Surrogate-model predictions

At the ML-r²SCAN+rVV10 level, an Ir(100)/Cr<sub>3</sub>Si(110) junction shows a work of separation (WoS) of 6.26 J/m².
At the ML-r²SCAN+rVV10 level, a TaB<sub>2</sub>(0001)/V<sub>3</sub>Si(110) junction shows a work of separation (WoS) of 5.66 J/m².
According to ML-r²SCAN+rVV10, a Na(110)/NaYS<sub>2</sub>(10-11) junction (remark: this method failed a lab check: work of separation) has a work of separation (WoS) of 0.51 J/m².
According to ML-r²SCAN+rVV10, an Au(100)/ScNi<sub>2</sub>(110) junction has a work of separation (WoS) of 3.44 J/m².